Mg2 O3 Zn1 (Imm2), (100) surface, from the bulk band edges | ML-r2SCAN meta-GGA | ionization potential: 5.85 eV
CaGeB2O6 (C2/c), (010) surface, from the bulk band edges | ML-HSE06 hybrid DFT | ionization potential: 8.67 eV
C$_{3}$H$_{8}$N$_{4}$O$_{2}$S (C2/m), (114) surface, from the bulk band edges | ML-r²SCAN+rVV10 | ionization potential: 5.93 eV
As2 Hg1 (P4$_{1}$2$_{1}$2), (101) surface, from the bulk band edges | ML-HSE06 hybrid DFT | ionization potential: 5.10 eV
Al1 As2 Cs1 O7 (P$\bar{1}$), (010) surface, from the bulk band edges | ML-r2SCAN meta-GGA | ionization potential: 6.55 eV
Ca1 O32 Si16 (P2/m), (110) surface, from the bulk band edges | ML-r2SCAN meta-GGA | ionization potential: 4.81 eV
InTaO$_{4}$ (indium tantalate) (Pnc2), (010) surface, from the bulk band edges | ML-r2SCAN meta-GGA | ionization potential: 8.12 eV
Mo1 O4 Sc1 (Cmmm), (010) surface, from the bulk band edges | ML-r²SCAN+U | ionization potential: 6.31 eV
Br1 F5 Sn3 (P2$_{1}$/c), (010) surface, from the bulk band edges | ML-HSE06 hybrid DFT | ionization potential: 6.43 eV
La4 O13 Si3 Sr1 (P6$_{3}$), (11$\bar{2}$0) surface, from the bulk band edges | ML-r2SCAN meta-GGA | ionization potential: 5.10 eV
Ba1 In2 Mn1 S5 (I4/mcm), (112) surface, from the bulk band edges | ML-r2SCAN meta-GGA | ionization potential: 5.81 eV
Sc2S3 (Fddd), (012) surface, from the bulk band edges | ML-HSE06 hybrid DFT | ionization potential: 6.26 eV
Ba1 S3 Sn1 (Pnma), (001) surface, from the bulk band edges | ML-HSE06 hybrid DFT | ionization potential: 6.89 eV
Ac1 Np1 O6 Y1 (P$\bar{3}$1c), (0001) surface, from the bulk band edges | ML-r2SCAN meta-GGA | ionization potential: 4.99 eV
As1 Li2 Mg2 Sb1 (I$\bar{4}$2d), (110) surface, from the bulk band edges | ML-HSE06 hybrid DFT | ionization potential: 4.51 eV
Lu3BO6 (R-3), (21-34) surface, from the bulk band edges | ML-r2SCAN meta-GGA | ionization potential: 5.58 eV
Al4 In1 Li1 Te8 (C2), (110) surface, from the bulk band edges | ML-HSE06 hybrid DFT | ionization potential: 5.96 eV
B2 F2 Hg1 O3 (P31m), (11$\bar{2}$0) surface, from the bulk band edges | ML-HSE06 hybrid DFT | ionization potential: 9.24 eV
Br5 Sb1 Si2 (P2$_{1}$/c), (010) surface, from the bulk band edges | ML-HSE06 hybrid DFT | ionization potential: 6.43 eV
BeTiN2 (I-42d), (101) surface, from the bulk band edges | ML-r2SCAN meta-GGA | ionization potential: 5.96 eV
Cu2 O4 Ti1 (I4/m), (121) surface, from the bulk band edges | ML-r2SCAN meta-GGA | ionization potential: 6.16 eV
F6 Ge1 Ni1 Pd1 (P2$_{1}$), (120) surface, from the bulk band edges | ML-r²SCAN+U | ionization potential: 7.19 eV
Y$_{2}$Te$_{3}$ (yttrium(III) telluride) (C2/m), (20$\bar{1}$) surface, from the bulk band edges | ML-r²SCAN+rVV10 | ionization potential: 5.31 eV
Ag1 Ba1 Na1 O4 Si1 (I$\bar{4}$), (101) surface, from the bulk band edges | ML-HSE06 hybrid DFT | ionization potential: 4.34 eV
Si4Hg2Se3N4O (Pbcn), (010) surface, from the bulk band edges | ML-HSE06 hybrid DFT | ionization potential: 6.50 eV
monoclinic double perovskite Sr$_{2}$InNbO$_{6}$, (100) surface, from the bulk band edges | ML-r2SCAN meta-GGA | ionization potential: 6.76 eV
F1 Mn1 O3 (R$\bar{3}$), (0001) surface, from the bulk band edges | ML-HSE06 hybrid DFT | ionization potential: 9.96 eV
K2 Sc2 Te6 U1 (C2/m), (20$\bar{1}$) surface, from the bulk band edges | ML-HSE06 hybrid DFT | ionization potential: 4.49 eV
Ca7CrMo8F40 (I-4m2), (101) surface, from the bulk band edges | ML-r²SCAN+U | ionization potential: 5.25 eV
C$_{8}$H$_{10}$BrNO (P$\bar{1}$), (1$\bar{1}$0) surface, from the bulk band edges | ML-r²SCAN+rVV10 | ionization potential: 5.66 eV
Ca5 O6 Zn1 (C2/m), (131) surface, from the bulk band edges | ML-HSE06 hybrid DFT | ionization potential: 5.16 eV
SnTeS (P21/c), (100) surface, from the bulk band edges | ML-r²SCAN+rVV10 | ionization potential: 5.60 eV